Machine-learning estimates for possibly hypothetical materials (not calculations):

Task: estimate the ML-r2SCAN+rVV10 result for C5H6ClN3 (P21/c).
Answer: formation energy per atom -0.07 eV per atom

Q: What does ML-r²SCAN give for Li₂Mn₅Zn₄Cu₃Au₆ (R3̄m)?
A: The formation energy per atom is -0.24 eV per atom.

Q: What does ML-r²SCAN give for Sr2Cu4AlGe3 (P-4m2)?
A: The formation energy per atom is -0.36 eV per atom.

Q: What does ML-r2SCAN+rVV10 give for SnTa₂Te₄ (P2₁/c)?
A: The formation energy per atom is -0.40 eV per atom.

Task: estimate the ML-r²SCAN result for Al₃₁RuO₄₈ (R3).
Answer: formation energy per atom -3.21 eV per atom

Q: What does ML-r²SCAN give for ScNbW₁₄ (Cmmm)?
A: The formation energy per atom is 0.02 eV per atom.

Task: estimate the ML-r2SCAN+U result for TaFe₃W₅NO₂₄ (P1̄).
Answer: formation energy per atom -1.93 eV per atom

Q: What does ML-rev-vdW-DF2 give for Cr₃Fe₂Sb₃Se₉ (P2₁/m)?
A: The formation energy per atom is -0.29 eV per atom.

Q: What does ML-r²SCAN give for Na₂CaTiO₄ (Pmn2₁)?
A: The formation energy per atom is -2.78 eV per atom.

Q: What does ML-r2SCANh give for Bi₁₇In₆GaO₃₆ (P1)?
A: The formation energy per atom is -1.38 eV per atom.

Task: estimate the ML-HSE06+D3 result for HgMnO₃ (P1̄).
Answer: formation energy per atom -1.16 eV per atom

Task: estimate the ML-r²SCAN result for ZnInAsSe (Pca2₁).
Answer: formation energy per atom -0.59 eV per atom

Q: What does ML-r2SCAN+rVV10 give for Ti₃CuRe₂AgSnO₁₆ (C2/m)?
A: The formation energy per atom is -2.16 eV per atom.

Task: estimate the ML-r²SCAN result for SrEr₂W₂Br₂O₁₄ (P1̄).
Answer: formation energy per atom -2.25 eV per atom

Q: What does ML-r²SCAN give for NaSr2Bi2O6 (P21)?
A: The formation energy per atom is -1.95 eV per atom.

Q: What does ML-r²SCAN give for Rb₂KNpO₅ (Immm)?
A: The formation energy per atom is -2.39 eV per atom.

Q: What does ML-r²SCAN give for K₂CaP₂O₇ (P2₁/c)?
A: The formation energy per atom is -2.74 eV per atom.

Task: estimate the ML-r2SCAN+rVV10 result for C₃H₅N₂NaO₄S (P2₁/c).
Answer: formation energy per atom -0.74 eV per atom

Q: What does ML-r2SCAN+rVV10 give for K2EuP2S7 (C2)?
A: The formation energy per atom is -1.12 eV per atom.

Q: What does ML-r²SCAN give for Mg3InCu2Au (P21/m)?
A: The formation energy per atom is -0.23 eV per atom.

Q: What does ML-r²SCAN give for ZrReOs (Imma)?
A: The formation energy per atom is -0.40 eV per atom.

Q: What does ML-r²SCAN give for Co₄IrHf₄ (Cmcm)?
A: The formation energy per atom is -0.46 eV per atom.

Q: What does ML-r²SCAN give for TaV (Pm3̄m)?
A: The formation energy per atom is -0.01 eV per atom.

Task: estimate the ML-HSEsol result for Tl₃V₂Zn₂B₃O₁₃ (C2/c).
Answer: formation energy per atom -2.07 eV per atom

Task: estimate the ML-r²SCAN result for Ni₂ZnAl₈ (C2/m).
Answer: formation energy per atom -0.24 eV per atom

Q: What does ML-BEEF-vdW give for Ca₃Mg₂Ti₃V₂Ge₅ (I4/mmm)?
A: The formation energy per atom is -0.49 eV per atom.

Q: What does ML-r2SCAN+rVV10 give for Sn(SO₄)Cl₂ (P4/n)?
A: The formation energy per atom is -1.41 eV per atom.

Task: estimate the ML-r²SCAN result for FeLuAgSe₂S (Cmcm).
Answer: formation energy per atom -1.02 eV per atom

Task: estimate the ML-r²SCAN result for ordered Na₀.₂Li₀.₈H (R3̄m).
Answer: formation energy per atom -0.38 eV per atom

Task: estimate the ML-r²SCAN result for ordered Cs₀.₅Li₀.₅H (I4̄2d).
Answer: formation energy per atom -0.31 eV per atom

Task: estimate the ML-HSE06 result for Cs₄ZrO₄ (P2₁/c).
Answer: formation energy per atom -2.02 eV per atom

Q: What does ML-r²SCAN give for TiMn₂Pd (I4̄m2)?
A: The formation energy per atom is -0.30 eV per atom.